Surrogate-model predictions

| formula | symmetry | case | functional | remark | result |
|---|---|---|---|---|---|
| alpha-Al2O3 | R-3c | As on O's site next to Fe on Al's site | ML-HSE | shallow levels aren't counted | E_c − ε(+5/+4) 7.98 eV |
| monoclinic HfO2 | P21/c | Nb on Hf's site next to Ta on Hf's site | estimated HSE | shallow levels aren't counted | ε(−1/−2) − E_v 5.38 eV |